Estimates, from a fitted model

For each compound: ML-estimated bandgap [electronvolts]; ML-estimated energy of formation [eV/atom]
Ba2CrF7: 4.3 -3.76
Dy0.94Tb0.06FeO3: 2.1 -2.87
Al2Ge3N6: 4.1 -0.75
Ba2NdTaO6: 4.4 -3.42
AgLa0.7Fe0.3O2 (R-3m, no. 166): 2.4 -2.03
RbVCu1.4Ag0.6S4 (Ama2, no. 40): 1.4 -0.84
Bi3AsS3: 0.74 -0.28
SrAu2Se0.16S1.84: 2.3 -0.93
In0.75Ga0.25Cu0.75Ag0.2Te2: 1.0 -0.33
Sb0.2P0.8O: 3.6 -1.65
Ag8GeO6 (Pna2_1, no. 33): 1.4 -0.51
Na2NbAgSe4: 2.1 -0.86
Sn0.8Si0.2: 0.34 0.02
Rb2Ga2GeS6 (Fdd2, no. 43): 3.2 -1.07
NaK2I6Au: 1.3 -0.97
NdAgS2: 2.2 -1.54